Estimates, from a fitted model

# ML-estimated energy gap [eV]; ML-estimated shear modulus [GPa]; ML-estimated formation enthalpy [eV/atom]; ML-estimated T_m [K]
Nb3Br7.52Cl0.48, 0.56 14 -1.16 961
Ba7SnAs4I6, 1.30 13 -1.59 1286
CuAl(PSe3)2, 2.13 16 -0.41 909
In0.6Al1.4NiS4, 1.37 26 -0.98 1364
Ta2S0.8Mo1.2O11, 3.25 34 -2.35 1361
Ga5C3P, 1.61 80 0.03 1358
Ge0.92Sn0.08O2, 4.44 74 -1.94 1367
GeS0.8Se0.2, 1.46 22 -0.34 874